Output of a DFT surrogate.

GaSe monolayer/1T-TaS2; ML-r2SCAN+rVV10 with HSE06 band edges (remark: this method failed a lab check); Φ_Bn 1.79 eV
MnNi2Al3 (space group Cmmm, #65), (110)-oriented surface; ML-r2SCAN; surface energy 1.95 J m⁻²
ZnO(000-1)–ZrPt3 interface; ML-r2SCAN with HSE06 band edges (remark: this method failed a lab check); Φ_Bn 0.50 eV
Mg(HMoO3)2 (space group P21/c); ML-r2SCAN; estimated VBM–CBM gap 3.15 eV